Calculated results with some random noise added

Task: estimate the approximate HSE06 result for the Al_{Hf}-S_{O} complex in monoclinic hafnium dioxide (remark: Al_Hf–S_O(+7) has rearranged away from the named sites; the host may rearrange around Al_Hf–S_O(+7); Al_Hf–S_O(+7) may not be converged; the host may rearrange around Al_Hf(+1); S_O(+8) may not be converged; a level of Al_Hf–S_O may be missing).
Answer: Eb for Fermi level at the host's own trapped hole's level (positive if bound) 3.18 eV

Q: What does approximate HSE06 give for the F_{C}-Ga_{Si} complex in 4H-silicon carbide [P6_3mc]?
A: The Eb for neutral pair from neutral constituents (positive if bound) is 4.19 eV.

Task: estimate the approximate HSE06 result for the Ga_{Hf}-La_{Zr} complex in HfZrO4 (HZO) [Pc] (ordered alloy structure).
Answer: Eb for (Ga_{Hf}-La_{Zr})′′ from Ga_{Hf}′ + La_{Zr}′ (positive if bound) 0.45 eV

Q: What does approximate r2SCAN give for He migration by the interstitial mechanism in Ga2O3 [C2/m] (β-phase, charge 0)?
A: The ΔEm ([0 1 0] direction) is 0.71 eV.

Q: What does approximate HSE06 give for the F_{N}-Mn_{Ga} complex in wurtzite gallium(III) nitride [P6_3mc]?
A: The (+/2+) double donor level above the valence band is 0.79 eV.

Q: What does approximate HSE06 give for the Ga_{Si}-Co_{i} complex in diamond cubic silicon?
A: The Eb for neutral pair from neutral constituents (positive if bound) is 1.44 eV.

Task: estimate the approximate HSE06 result for F on O's site next to a vacancy of O in α-Al2O3 [R-3c] (remark: F_O–v_O(-2) has rearranged away from the named sites; at or just beyond a band edge in HSE06).
Answer: (3−/2−) triple acceptor level above the valence band 7.88 eV

Task: estimate the approximate HSE06 result for Si on Zr's site next to a vacancy of O in monoclinic ZrO2 [P21/c].
Answer: Eb for (Si_{Zr}-V_{O})^{••} from Si_{Zr}^{×} + V_{O}^{••} (positive if bound) 1.14 eV

Q: What does approximate HSE06 give for the Ti_{In}-V_{In} complex in c-indium sesquioxide (remark: the host may rearrange around Ti_In–v_In(+2); the host may rearrange around v_In(+1))?
A: The Eb for (Ti_{In}-V_{In})^{••} from Ti_{In}^{•} + V_{In}^{•} (positive if bound) is 0.08 eV.